Approximate values from a learned model for materials that may not exist (not calculations)

| formula | space group | method | ω$_{max}$ [cm⁻¹] |
|---|---|---|---|
| C15H8ClN2O3Re | C2/m | ML-r2SCAN+rVV10 | 3173 |
| Ca4Sc3AlCr4O16 | P4/mmm | ML-r2SCAN+U | 847 |
| Au$_{2}$F$_{8}$Sr | P4/mcc | ML-DFT-r2SCAN | 643 |
| Ca$_{2}$Fe$_{2}$N$_{3}$Se$_{3}$ | Pbcm | ML-DFT-r2SCAN | 1311 |
| rhombohedral Br$_{3}$Cr | - | ML-r2SCAN+U+rVV10 | 309 |
| Br$_{3}$PbTl | Pnma | ML-r2SCAN+rVV10 | 149 |
| MoO$_{8}$P$_{2}$Sr | P$\bar{1}$ | ML-r2SCAN+U | 1226 |
| ordered Ga$_{0.875}$Al$_{0.125}$As | F$\bar{4}$3m | ML-r2SCAN+rVV10 | 366 |
| Cs$_{2}$H$_{6}$MoO$_{9}$Sn | I$\bar{4}$2m | ML-DFT-r2SCAN | 3356 |
| IrF3 | Fd-3m | ML-DFT-r2SCAN | 630 |
| Dy2Cu2In | P4/mbm | ML-DFT-r2SCAN | 182 |
| Ca$_{2}$GeNSb | P2$_{1}$/m | ML-DFT-r2SCAN | 698 |
| FeLi$_{2}$O$_{8}$S$_{2}$ | P2$_{1}$/c | ML-r2SCAN+U | 1265 |
| CO$_{8}$Rb$_{3}$V | Cm | ML-DFT-r2SCAN | 1474 |
| LaNiO$_{4}$ | P$\bar{1}$ | ML-r2SCAN+U | 895 |
| CuRh$_{2}$Si$_{2}$Ta | P2$_{1}$/m | ML-DFT-r2SCAN | 448 |